Surrogate-model predictions

A nearest-neighbor pair of Be substituting for Hf and an Al_Hf substitution in monoclinic HfO2 was studied in ML-predicted HSE06, where its binding energy of the pair in charge state -3 equals -0.03 eV.